Machine-learning estimates, not calculations

With ML-predicted HSE06, we obtain for Bi interstitial in charge state +1 in ZrO2 [P21/c] (monoclinic) a hopping barrier for long-range diffusion of 2.08 eV.